Estimates for ideal, clean interfaces

With surrogate r2SCAN+rVV10, we obtain for I4/mcm CuAl2(110) on F-43m InP(111)A (remark: this method failed a lab check: work of separation) a work of separation W_sep of 1.69 J/m².
With surrogate r2SCAN+rVV10, we obtain for the WC(10-10)/KLaS2(10-14) interface (remark: this method failed a lab check: work of separation) a work of separation W_sep of 0.9 J/m².
With surrogate r2SCAN+rVV10, we obtain for the CrB(010)/Nb3Pt(110) interface a work of separation W_sep of 5.43 J/m².
With surrogate r2SCAN+rVV10, we obtain for the Pt(001)–γ-LiAlO2-structured LiAlO2(100) interface (remark: this method failed a lab check: a work of adhesion's change between two substrates) a work of separation W_sep of 0.69 J/m².
With surrogate r2SCAN+rVV10, we obtain for the 1T'-MoTe2(001)/Co2Si(101) interface a work of separation W_sep of 1.49 J/m².
With surrogate r2SCAN+rVV10, we obtain for P42/mnm CrO2(101) on Im-3m W(110) a work of separation W_sep of 3.65 J/m².
Calculations on P63/mmc Zr2InN(0001) on P4/mmm NbRu(101) with surrogate r2SCAN+rVV10 yield a work of separation W_sep of 4.4 J/m².
Calculations on P42/mnm GeO2(100) on I4/mcm SrS2(001) with surrogate r2SCAN+rVV10 yield a work of separation W_sep of 0.88 J/m².
With surrogate r2SCAN+rVV10, we obtain for the Ru(0001)/Zr2Se(010) interface a work of separation W_sep of 4.02 J/m².
Calculations on Pm-3m Ni3Si(110) on Pnma PrScO3(001) with surrogate r2SCAN+rVV10 (remark: this method failed a lab check: work of separation) yield a work of separation W_sep of 2.12 J/m².
Calculations on the Cu(110)/FeNi3(111) interface with surrogate r2SCAN+rVV10 yield a work of separation W_sep of 3.35 J/m².
With surrogate r2SCAN+rVV10, we obtain for Pnma NaMgF3(001) on P2/c Lu2WO6(001) a work of separation W_sep of 1.45 J/m².
With surrogate r2SCAN+rVV10, we obtain for the Fe(100)/BaZrO3(110) interface (remark: this method failed a lab check: work of separation) a work of separation W_sep of 1.27 J/m².
With surrogate r2SCAN+rVV10, we obtain for the PtCoO2(0001)/YPt3(100) interface a work of separation W_sep of 4.88 J/m².
With surrogate r2SCAN+rVV10, we obtain for the NiAl(110)/PdGa(100) interface a work of separation W_sep of 2.74 J/m².
Calculations on the Sr3Ti2O7(001)/Ba2ZrO4(001) interface with surrogate r2SCAN+rVV10 yield a work of separation W_sep of 0.58 J/m².